{"compound": "Ag2TcZn", "space_group": "P2/m", "method": "ML-r2SCAN", "estimated band gap [eV]": 0.0}
{"compound": "S6SnSr3U", "space_group": "R-3c", "method": "ML-r2SCAN+rVV10", "remark": "without LO-TO splitting", "highest zone-center phonon [cm⁻¹]": 309}
{"compound": "KLaNaNbO5", "space_group": "P4/nmm", "system": "calcium at the lanthanum position (CaLa)", "method": "ML-r2SCAN with HSE06 band edges", "remark": "further charges may be stable", "transition level above valence band (0/-1) [eV]": 1.2}
{"compound": "a-Si0.26C0.47N0.27 (2.971 g/cm3)", "method": "ML-r2SCAN+rVV10", "remark": "a learned potential made the glass", "formation energy [eV/atom]": -0.1}
{"compound": "a-Ba14Se28Te58", "method": "ML-r2SCAN", "remark": "a learned potential made the glass", "static dielectric constant": 28}
{"compound": "KNbO3/SrZrxHf1−xO3 (x = 0.5) heterojunction, coherently strained to (001)-oriented SrTiO3", "method": "an ML model of a dielectric-dependent hybrid with spin–orbit coupling", "remark": "this method failed a lab check", "electron barrier from the first layer into the second [eV]": 2.9}
{"compound": "AlHfZn2", "space_group": "P4/mmm", "system": "neutral zinc vacancy defect (VZn), Zn-rich", "method": "ML-r2SCAN", "formation energy [eV]": 1.9}
{"compound": "SnSi2S6", "space_group": "C2/m", "method": "ML-HSE06", "estimated band gap [eV]": 2.0}
{"compound": "Na6O6W", "space_group": "R-3m", "method": "ML-HSE06", "estimated band gap [eV]": 4.3}
{"compound": "AlBiO6Rh", "space_group": "P-62c", "method": "ML-r2SCAN", "formation energy [eV per atom]": -1.4}
{"compound": "CrF3", "space_group": "P31m", "system": "(10-11) surface", "method": "ML-r2SCAN+U", "ionization energy [eV]": 7.8}
{"compound": "CsKMgSnTe4", "space_group": "Fdd2", "system": "temperature: 300", "method": "ML-r2SCAN+rVV10", "mean lattice thermal conductivity with one isotope of each element at 300 K by the Boltzmann equation in r2SCAN [W/(m K)]": 0.3}
{"compound": "In3Ga8Sn", "space_group": "P3m1", "method": "ML-r2SCAN", "formation energy [eV per atom]": 0.1}
{"compound": "As2CSi9Y15", "space_group": "Cm", "system": "(0 1 0) surface", "method": "ML-r2SCAN", "work function [eV]": 3.9}
{"compound": "B2Mo4Ta5", "space_group": "Cmmm", "system": "(1 5 1) surface", "method": "ML-r2SCAN", "work function [eV]": 4.2}
{"compound": "Ba2CuF6", "space_group": "C2/m", "system": "(0 1 0) surface, from the bulk band edges", "method": "ML-r2SCAN", "ionization energy [eV]": 6.0}
{"compound": "HfSr on amorphous HfO2 with 7 O/nm² between them", "method": "ML-r2SCAN", "remark": "a learned potential made the glass; this method failed a lab check", "effective work function [eV]": 3.3}
{"compound": "fcc Cu", "system": "single silicon impurity atom", "method": "ML-r2SCAN", "heat of solution from its element [eV]": -0.2}
{"compound": "BeHgTe8Zn6", "space_group": "P1", "method": "ML-r2SCAN", "static dielectric constant": 11}
{"compound": "Pt3In/AlN (000-1) Schottky junction", "method": "ML-r2SCAN with HSE06 band edges", "remark": "this method failed a lab check", "electron barrier [eV]": 3.7}
{"compound": "BaSnIr2O6", "space_group": "C2/m", "system": "(101) surface", "method": "ML-r2SCAN", "surface energy [J/m²]": 1.0}
{"compound": "Al6LiNa2S12", "space_group": "P4mm", "method": "ML-r2SCAN, from the Fermi surface", "mean plasma frequency [eV]": 1.4}
{"compound": "PbSc on amorphous HfSiO4 with 7 O/nm² between them", "method": "ML-r2SCAN", "remark": "a learned potential made the glass", "unrelaxed work of separation [J/m²]": 2.5}
{"compound": "Hf2MoPd", "space_group": "P42/nmc", "method": "ML-r2SCAN", "formation energy [eV per atom]": -0.4}